Machine-learning estimates, not calculations

C (Fd-3m), one Be atom in place of a host C atom in the first coordination shell of the Be_C substitutional defect by ML-HSE06 → charge-conserving binding energy for Be_C(0) + Be_C(0) → Be_C–Be_C(0) 4.23 eV
hafnon (HfSiO4), extra Be atom between lattice sites adjacent to P at a site normally held by O by estimated HSE06 → equilibrium binding energy at the conduction band's bottom -0.09 eV
hexagonal La2O3, nearest-neighbor pair of C in place of one La atom and Ag at a La site by ML-estimated HSE06 → energy released by the reaction Ag_La(0) + C_La(+2) → Ag_La–C_La(+2) 0.91 eV
baddeleyite-type HfO2, interstitial Co immediately neighbouring a single Hf vacancy by ML-estimated HSE06 → binding energy of the complex formed via v_Hf(-1) + Co_i(+2) → v_Hf–Co_i(+1) 3.61 eV
α-quartz GeO2 (P3121), vacant O site directly beside a single Cl atom replacing O by surrogate HSE06 → binding energy for Cl_O(0) + v_O(0) → Cl_O–v_O(0) 0.54 eV
bixbyite In2O3, Be substituting for In next to a Co atom at an interstitial site by ML-HSE06 → binding energy for Be_In(-1) + Co_i(+1) → Be_In–Co_i(0) 1.19 eV
AlAs, interstitial Ta atoms, q = +2, zinc-blende by ML-r2SCAN → energy barrier for diffusion (excluding formation) 2.07 eV
Hf0.5Zr0.5O2 in hafnia's polar orthorhombic form, with Hf and Zr in alternate (001) planes, nearest-neighbour pair of a single Al atom replacing Zr and the Mn_Zr substitutional defect by ML-estimated HSE06 → neutral complex dissociation energy 0.6 eV